## Cr in Ta at 600 K
ML-DFT-r2SCAN results
GB segregation free energy: -0.62 eV